Within ML-r2SCAN, rhombohedral Ac<sub>2</sub>GaMo<sub>3</sub>Si<sub>5</sub>Ta (11-26) in R3m is found to have a work function of 3.69 eV.